formula, symmetry, case, functional, remark, result
cubic GaNb3C, Pm-3m, "Ga vacancy (V_Ga) diffusion, path: the easiest", ML-r²SCAN on a learned potential's paths, -, migration barrier 1.66 eV
trigonal Ce3HgP3H3Rh3, P3m1, -, ML-hybrid DFT (HSE06), -, estimated band gap 0.00 eV
triclinic Sn2Ga9In8ZnCa2, P1, -, ML-DFT (r2SCAN), -, shear modulus 12.8 GPa
"glassy Hf–Zr–W–O (14.5 at.% Hf, 8.6 at.% Zr, 7.7 at.% W and 69.2 at.% O)", -, -, ML-r²SCAN with HSE06's shift, a learned potential made the glass; this method failed a lab check, estimated Tauc gap 4.20 eV
monoclinic Al2ZnSe4, C2, "antisite Al on the Se sublattice (Al_Se), at the chemical potential limit most favorable to the defect", ML-r²SCAN+rVV10 with HSE06 band edges, further charges may be stable, formation energy with Fermi level in mid gap 3.49 eV
Cu2CdSnTe4, I-42m, Sn on Te's site, ML-r²SCAN with HSE06 band edges, further charges may be stable, transition level above valence band (0/-1) 0.45 eV
"glassy Sn–Zr–In–O (17 at.% Sn, 9.7 at.% Zr, 8 at.% In and 65.3 at.% O)", -, -, ML-DFT (r2SCAN), a learned potential made the glass, static dielectric constant 16.8
Cu5Zn5Cr2, R-3m, -, ML-DFT (r2SCAN), -, estimated band gap 0.00 eV
"glassy Ta–Y–Ti–Si–O (19.6 at.% Ta, 6.5 at.% Y, 3.4 at.% Ti, 1.6 at.% Si and 68.8 at.% O)", -, -, ML-r²SCAN with HSE06's shift, a learned potential made the glass; this method failed a lab check, estimated Tauc gap 4.56 eV
film of I4/mcm TiSb2 (112) on R-3 MgPSe3 (0001), -, -, ML-r²SCAN+rVV10, this method failed a lab check, work of separation 0.36 J/m²
rhombohedral Rh5Ba6O15, R32, "Rh vacancy (V_Rh) diffusion, ion charge: 2, path: the easiest", ML-HSE06 on a learned potential's paths, -, migration barrier 2.00 eV
V3Zn on ZrO2, -, -, ML-DFT (r2SCAN), a learned potential made the glass; this method failed a lab check, effective work function 3.97 eV
orthorhombic Zn5Au5Ba2, Pmmm, -, ML-DFT (r2SCAN), -, plasma frequency 5.25 eV
monoclinic Pu2UNa3S6, C2/m, "Pu monovacancy (V_Pu), at the chemical potential limit most favorable to the defect", ML-r²SCAN+rVV10 with HSE06 band edges, further charges may be stable, formation energy with Fermi level in mid gap 0.90 eV
β-Al1.5Ga0.5O3/β-Al1.25In0.25Ga0.5O3 on β-AlIn0.25Ga0.75O3(010), -, -, an ML model of a dielectric-dependent hybrid + spin-orbit coupling, this method failed a lab check, hole barrier from the first layer into the second 0.01 eV
"R-3m CuRhO2 (10-11)/I-42d CuGaSe2 (101) interface, lattice match 2", -, -, ML-r²SCAN+rVV10 with HSE06 band edges, -, valence offset (film less substrate) -0.51 eV